Within ML-HSE06, RhSi10Ge4SbO32 (Cm) is found to have a predicted electronic band gap of 3.66 eV.

Within ML-r²SCAN+rVV10, Cs2Zn2SbAs (P-6m2) is found to have a predicted electronic band gap of 0.24 eV.

Ti7In7GaSiSb8O48 (No. 11) was studied in ML-HSE06, where its predicted electronic band gap equals 3.79 eV.

Within ML-r²SCAN+rVV10, Y-Al-O glass (cation ratio Y:Al = 64:36) (remark: a learned potential made the glass) is found to have a Young's modulus E of 117 GPa.

Within ML-r²SCAN with HSE06 band edges, the Er3Si5/diamond(111) contact (remark: this method failed a lab check; 4f levels left out) is found to have a ΦBn of 4.20 eV.

Within ML-r2SCAN, the (24-1) surface of Cd15SrO4F24 (Cm) is found to have a surface energy per unit area of 0.51 J m⁻².

A (110) slab of YGaBiSb (No. 11) was studied in ML-r²SCAN+rVV10, where its work function Φ equals 4.14 eV.

Within ML-r²SCAN+rVV10, gallium tin zinc silicon oxide glass (Sn/(Ga+Sn+Zn+Si) = 0.31, Zn/(Ga+Sn+Zn+Si) = 0.1, Si/(Ga+Sn+Zn+Si) = 0.1) (remark: a learned potential made the glass) is found to have a mass density of 5.47 g/cm^3.

the β-NaFeO2-structured MgSiN2(100)–Rh(111) interface was studied in ML-r²SCAN+rVV10 with HSE06 band edges, where its ΦBn equals 3.46 eV.

Within ML-r²SCAN+rVV10 with HSE06 band edges, Im-3m Mo(100) on Fd-3m C(110) (remark: this method failed a lab check) is found to have a ΦBn of 4.29 eV.

Within ML-r²SCAN+rVV10, (CH3)2·H2O (No. 14) is found to have an electron band mass of 1.01 mₑ.

Within ML-HSE06, a (10-10) slab of Fe(IO3)3 (iron(III) iodate) (No. 173) (from the bulk band edges) is found to have an ionization potential of 9.22 eV.

Within ML-r²SCAN with HSE06 band edges, Ag vacancy in Mg5Ag2Sb4 (P-42m) (remark: further charges may be stable) is found to have a (0/1+) donor level above the valence band of 0.01 eV.

Within an ML model of a learned potential, Te-Ga-Ge glass (30 at.% Ga and 13 at.% Ge, balance Te) is found to have a mass density of 5.12 g/cm^3.

Within ML-HSE06, FeSb2Te2S2 (I-42m) is found to have an optical dielectric constant of 15.8.

KTaH2Cl8 (No. 2) was studied in ML-r²SCAN+rVV10, where its E_form equals -1.44 eV/atom.

an orthorhombic Cu3Ge(100)/tetragonal Mo3B2(100) stack was studied in ML-r²SCAN+rVV10 (remark: this method failed a lab check), where its work of interfacial separation equals 3.74 J m⁻².

the ZrN/GaP(001) contact was studied in ML-r2SCAN, where its interfacial energy σ equals 1.43 J m⁻².

Within ML-HSE06, Lu2U3Ni6Bi2O22 (P-1) is found to have a predicted electronic band gap of 1.56 eV.

Within ML-HSE06, WAs2Te2O10 (No. 2) is found to have a predicted electronic band gap of 3.83 eV.

Within ML-r2SCAN, SnF4 (C2/c) is found to have an electronic dielectric permittivity εel (r2SCAN meta-GGA) of 2.39.

a crystalline YZrN2/amorphous ZrO2 stack was studied in ML-r2SCAN (remark: a learned potential made the glass), where its work per unit area to separate the interface without relaxation equals 2.64 J m⁻².

Within ML-r2SCAN, Tl4ZrO4 (No. 2) is found to have an average LTC at room temperature excluding isotope scattering, from r2SCAN Boltzmann transport calculations of 0.73 W/(m K).

The (201) surface of Mg3Ti2O6 (C2/m) was studied in ML-r²SCAN+U, where its ionization potential equals 2.82 eV.